| compound | space group | method | remark | minimum lattice thermal conductivity [W/mK] |
|---|---|---|---|---|
| La₂Pt₃Zn | No. 166 | ML-r²SCAN | probably metallic, and in good metals electrons carry most of the heat | 0.539 |
| CaLa₂Ag₉ | No. 166 | ML-r²SCAN | probably metallic, and in good metals electrons carry most of the heat | 0.459 |
| Mn₃V₂IrPtW | No. 166 | ML-r²SCAN | probably metallic, and in good metals electrons carry most of the heat | 1.00 |
| Ba5Co2Bi | I4/mmm | ML-r²SCAN | probably metallic, and in good metals electrons carry most of the heat | 0.277 |
| K₂Na₄Ge₂O₇ | No. 4 | ML-r²SCAN | - | 1.01 |
| Cr₄Ta | No. 12 | ML-r²SCAN | probably metallic, and in good metals electrons carry most of the heat | 1.14 |
| Ti₂Ta₂Co | No. 139 | ML-r²SCAN | probably metallic, and in good metals electrons carry most of the heat | 0.83 |
| Cu₂MnAlSe₄ | No. 82 | ML-r2SCAN+rVV10 | probably metallic, and in good metals electrons carry most of the heat | 0.582 |
| Y₂(MoO₄)(TeO₃)(OH)₂ | No. 11 | ML-r2SCAN+rVV10 | - | 1.05 |
| Cs₄CdC₄Cl₁₈ | No. 147 | ML-r2SCAN+rVV10 | - | 0.347 |
| Mg14SnSb | Amm2 | ML-r²SCAN | probably metallic, and in good metals electrons carry most of the heat | 0.722 |
| Nb₃Au₂Ge | No. 123 | ML-r²SCAN | probably metallic, and in good metals electrons carry most of the heat | 0.778 |